Rough figures, taken from calculations and perturbed at random

Formula & Space group & Case & Method & Remark & Result \\
\hline
monoclinic HfO2 & - & F-on-O substitution with a vacancy on the Hf sublattice as its nearest neighbour & approximate HSE06 & the host may rearrange around F_O–v_Hf(-1); the host may rearrange around v_Hf(-2) & fixed-charge binding energy for F_O(+1) + v_Hf(-2) → F_O–v_Hf(-1) 1.84 eV \\
wurtzite GaN & P63mc & Sc_Ga-V_N complex & approximate HSE06 & - & binding energy associated with Sc_Ga(0) + v_N(0) → Sc_Ga–v_N(0) 0.69 eV \\